ML estimates for real and hypothetical materials (not simulated directly)

ML-r2SCANh run on Zn8In3BO14 [P-1, no. 2] finished: estimated E_gap = 2.6 eV